Estimates for ideal, clean interfaces

estimated r2SCAN+rVV10 run on Pm-3m ZrRh3(111) on R-3m Y2C(0001) finished: W_sep = 3.51 J/m²
estimated r2SCAN+rVV10 run on Fm-3m NdTe(100) on I41/a HfGeO4(001) (remark: this method failed a lab check: work of separation) finished: W_sep = 1.17 J/m²
estimated r2SCAN+rVV10 run on NbIr(100)/PtCoO2(0001) interface finished: W_sep = 6.25 J/m²
estimated r2SCAN+rVV10 run on Hf3AlN(001)/ScPt(110) interface finished: W_sep = 2.85 J/m²
estimated r2SCAN+rVV10 run on SrPd5(10-10)/Ni3B(010) interface finished: W_sep = 4.01 J/m²
estimated r2SCAN+rVV10 run on ZrRh3(111)/Pt(111) interface finished: W_sep = 5.08 J/m²
estimated r2SCAN+rVV10 run on MoP2(010)/CsHgF3(110) interface (remark: this method failed a lab check: work of separation) finished: W_sep = 1.09 J/m²
estimated r2SCAN+rVV10 run on MoO3(100)/ScPtSb(110) interface finished: W_sep = 1.37 J/m²
estimated r2SCAN+rVV10 run on Sc5Ge3(10-10)/BaO(100) interface (remark: this method failed a lab check: work of separation) finished: W_sep = 1.57 J/m²
estimated r2SCAN+rVV10 run on TaRu(101)/AuSn4(010) interface finished: W_sep = 2.59 J/m²
estimated r2SCAN+rVV10 run on Ru(0001)/Y5Si3(0001) interface finished: W_sep = 3.88 J/m²
estimated r2SCAN+rVV10 run on Fm-3m Yb(111) on I4/mcm V5Si3(110) finished: W_sep = 2.5 J/m²